Learned estimates of DFT results (not calculations):

* PS4Zn in P-1, at a temperature of 300 K: ML-r²SCAN+rVV10 median vg (heat carriers) 2.09 km s⁻¹
* CLiP in P63mc, at a temperature of 300 K: ML-r²SCAN+rVV10 median vg (heat carriers) 4.60 km s⁻¹
* AsH2NaO4 in Fdd2, at a temperature of 300 K: ML-DFT (r2SCAN) median vg (heat carriers) 2.45 km s⁻¹
* MnAs2O4 in P21/c, at 300 K: ML-DFT (r2SCAN) median vg (heat carriers) 1.98 km s⁻¹
* radium copper platinum oxide (Ra3CuPtO6) in C2/c, at a temperature of 300 K: ML-DFT (r2SCAN) median vg (heat carriers) 1.97 km s⁻¹
* BiNiP4Se12Tl2 in P-421m, at a temperature of 300 K: ML-DFT (r2SCAN) median vg (heat carriers) 1.057 km s⁻¹
* Sc4CuTeO6 in P-1, at 300 K: ML-DFT (r2SCAN) median vg (heat carriers) 3.15 km s⁻¹
* lanthanum ruthenium nitride (La3RuN5) in P1, at a temperature of 300 K: ML-r²SCAN+rVV10 median vg (heat carriers) 2.66 km s⁻¹
* ZnIn2Si2PdO10 in R3, at 300 K: ML-DFT (r2SCAN) median vg (heat carriers) 3.30 km s⁻¹
* FeO2S4Si3 in Pnnm, at a temperature of 300 K: ML-DFT (r2SCAN) median vg (heat carriers) 3.04 km s⁻¹
* Na2Zn2Si2O7 in Ama2, at 300 K: ML-DFT (r2SCAN) median vg (heat carriers) 3.01 km s⁻¹
* La2O2Se2Ti in P-1, at a temperature of 300 K: ML-DFT (r2SCAN) median vg (heat carriers) 2.28 km s⁻¹
* Ba3NSb in P63/mmc, at a temperature of 300 K: ML-r²SCAN+rVV10 median vg (heat carriers) 1.94 km s⁻¹
* manganese mercury bismuth oxide (MnHgBiO6) in P21/m, at a temperature of 300 K: ML-r²SCAN+U median vg (heat carriers) 1.80 km s⁻¹
* AgGeInMgSe6 in Cm, at a temperature of 300 K: ML-r²SCAN+rVV10 median vg (heat carriers) 1.53 km s⁻¹
* ordered Mg0.2Zn0.8Se in P3m1, at a temperature of 300 K: ML-DFT (r2SCAN) median vg (heat carriers) 2.03 km s⁻¹